Machine-learning estimates, not calculations

| crystal | functional | remark | work of separation W_sep [J m⁻²] |
|---|---|---|---|
| NbSi2(10-10)/BiOBr(001) junction | surrogate r²SCAN+rVV10 | this method failed a lab check: work of separation | 0.7 |